Machine-learning estimates, not calculations

## P-6m2 TaN(10-10) on Fm-3m SrF2(110)
surrogate r2SCAN+rVV10 results
remark: this method failed a lab check: work of separation
work of separation W_sep: 0.51 J m-2

## Cu2HgGeS4(001) covered by MgIn2S4(100)
surrogate r2SCAN+rVV10 results
work of separation W_sep: 0.46 J m-2

## tetragonal BaTiO3(210) covered by V(100)
surrogate r2SCAN+rVV10 results
remark: this method failed a lab check: work of separation
work of separation W_sep: 2.57 J m-2

## CrGeTe3(0001) covered by cubic HfO2(111)
surrogate r2SCAN+rVV10 results
work of separation W_sep: 0.28 J m-2

## P6/mmm HfB2(10-11) on R-3c Ga2O3(10-11)
surrogate r2SCAN+rVV10 results
remark: this method failed a lab check: work of separation
work of separation W_sep: 2.57 J m-2

## MgBr2(0001) covered by Fe3Si(100)
surrogate r2SCAN+rVV10 results
remark: this method failed a lab check: work of separation
work of separation W_sep: 0.22 J m-2

## F-43m InAs(110) on P63/mmc GaS(0001)
surrogate r2SCAN+rVV10 results
work of separation W_sep: 0.21 J m-2

## LaMg3(110) covered by CrO2(101)
surrogate r2SCAN+rVV10 results
work of separation W_sep: 3.79 J m-2

## CaCd2Sb2(01-11) covered by Cu(111)
surrogate r2SCAN+rVV10 results
remark: this method failed a lab check: work of separation
work of separation W_sep: 1.46 J m-2

## Al(100) covered by Pt(111)
surrogate r2SCAN+rVV10 results
work of separation W_sep: 4.94 J m-2

## ferroelectric orthorhombic ZrO2(110) covered by rhombohedral GeTe(11-20)
surrogate r2SCAN+rVV10 results
work of separation W_sep: 0.79 J m-2

## TaGe2(10-11) covered by Ru(0001)
surrogate r2SCAN+rVV10 results
work of separation W_sep: 4.03 J m-2

## P4/nmm Ta2Se(001) on Pm-3m Fe4N(100)
surrogate r2SCAN+rVV10 results
work of separation W_sep: 1.73 J m-2

## MgGeP2(101) covered by TiS2(0001)
surrogate r2SCAN+rVV10 results
work of separation W_sep: 0.67 J m-2

## SrCuAs(0001) covered by Li(111)
surrogate r2SCAN+rVV10 results
remark: this method failed a lab check: work of separation
work of separation W_sep: 1.27 J m-2

## Pm-3m CuAu3(110) on Im-3m Mo(111)
surrogate r2SCAN+rVV10 results
work of separation W_sep: 4.01 J m-2